Rough figures, taken from calculations and perturbed at random

Calculations on interstitial titanium diffusion in zircon-type HfSiO4 (doubly positive, unpaired electrons: 2) with approximate r²SCAN yield a migration energy along [0 0 1] of 0.67 eV.
With approximate HSE06, we obtain for O on F's site next to O on F's site in CaF2 (Fm-3m) a (+/0) CTL above the VBM of 4.24 eV.
With approximate HSE06, we obtain for the strontium–hydrogen complex (Sr_Hf–H_i) in monoclinic HfO2 (P2_1/c, no. 14) (remark: the host may rearrange around Sr_Hf–H_i(+2); a lower state of Sr_Hf–H_i(+2) may be missing; the host may rearrange around Sr_Hf(+1)) a binding energy for (Sr_Hf-H_i)²⁺ formed from Sr_Hf⁺ + H_i⁺ (isolated defects minus complex) of -0.41 eV.
Calculations on the silicon–silicon complex (Si_C–Si_C) in diamond (C) with approximate HSE06 yield a binding energy for E_F at midgap (isolated defects minus complex) of -3.05 eV.